Calculated results with some random noise added

GaN (P63mc), La on interstitial sites in the +3 charge state, wurtzite | approximate r2SCAN (remark: In r2SCAN a form with the displaced host atom further from the guest, or the host further rearranged, lies up to 0.8 eV below the lowest compact form) | migration barrier (within the (0 0 1) plane) 0.73 eV
CdTe (F-43m), vacancy-mediated Ti_Cd (V_Cd partner) carrying total charge 0, zinc-blende | approximate r2SCAN | activation energy for migration (in all three dimensions) 1.17 eV
Al2O3 (C2/m), O-site C with an adjacent O vacancy [0], θ-phase | approximate HSE06 (remark: r2SCAN's barrier changed by +0.39 eV from the smaller supercell to the larger, so it may not be converged in the cell's size) | migration barrier (along [0 1 0]) 3.41 eV
HfZrO4 (Pc), migration of interstitial Ga, ordered ferroelectric, charge +3 | approximate HSE06 | migration enthalpy (along [1 0 0]) 2.31 eV
SnO2, He in interstitial configuration in the 0 charge state, rutile | approximate r2SCAN | hopping barrier for long-range diffusion (along [0 0 1]) 0.2 eV
Y2O3 (Ia-3), interstitial K, q = +1, bixbyite | approximate r2SCAN | migration barrier (in all three dimensions) 1.8 eV
GeO2 (P3121), migration of interstitial C, α-quartz, charge 0 | approximate HSE06 | migration energy (along [0 0 1]) 3.77 eV
hexagonal La2O3, Mn atom at an interstitial site in charge state +3, unpaired electrons: 4 | approximate r2SCAN (remark: The lowest form's or the saddle's largest moves, in the smaller cell and then in HSE06, add up to over 0.8 Å, so HSE06's value is less sure) | migration energy (within the (0 0 1) plane) 1.2 eV
YF3, mobile interstitial Cu [+2], orthorhombic, unpaired electrons: 1 | approximate HSE06 | migration barrier (along [0 1 0]) 1.73 eV
SiC, interstitial Ta in charge state +4, 3C, unpaired electrons: 1 | approximate r2SCAN | diffusion barrier (in all three dimensions) 2.33 eV
Sc2O3 (Ia-3), Mg hopping via vacancies, bixbyite, on Sc's site, paired with a vacancy of Sc, charge -4 | approximate HSE06 (remark: The guest and the vacancy have formal charges of one sign, so they may repel, and be kept together only by the definition) | activation energy for migration (in all three dimensions) 2.37 eV
MgO (Fm-3m), Cr migration by the interstitial mechanism, rock-salt, charge +3, unpaired electrons: 3 | approximate HSE06 (remark: 1 of the search's elastic bands or relaxations gave no result, which could hide a lower path; In r2SCAN a form with the displaced host atom further from the guest, or the host further rearranged, lies up to 0.8 eV below the lowest compact form) | migration barrier (in all three dimensions) 1.29 eV